# Output of a DFT surrogate (not calculations)

| Formula | Space group | Functional | ω_p [eV] |
|---|---|---|---|
| Ti2MoAu | P4/mmm, No. 123 | ML-r2SCAN | 4.6 |
| In2SnBi | Pmmn | ML-r2SCAN+rVV10 | 7.2 |
| Hg3N2 | Cmmm | ML-r2SCAN+rVV10 | 2.8 |
| SrSc3Sn2 | Ibam | ML-r2SCAN | 1.5 |
| Y2Ga3Ni3Pt3Au7 | R3m, No. 160 | ML-r2SCAN | 3.8 |
| ZrTiPdAu | P4mm, No. 99 | ML-r2SCAN | 3.9 |
| Ta3Pt8Ge | P3m1 | ML-r2SCAN | 2.5 |
| Mn5Ir | P-1, No. 2 | ML-r2SCAN | 2.8 |
| Ba2Ni7Sn4IrRhW3 | P1, No. 1 | ML-r2SCAN | 1.9 |
| La8AsSe3O4 | R-3m, No. 166 | ML-r2SCAN+rVV10 | 2.6 |
| Sr2RhPtN | P4/mmm, No. 123 | ML-r2SCAN | 4.0 |
| Cu3Au2Al | Cmmm, No. 65 | ML-r2SCAN | 7.5 |